Learned estimates of DFT results for materials that may not exist (not calculations)

| formula | theory | remark | E-modulus [GPa] |
|---|---|---|---|
| a-Ta₀.₃₈Nb₀.₃₃Si₀.₂₉O₂.₃₅ | ML-r2SCAN+rVV10 | a learned potential made the glass | 71 |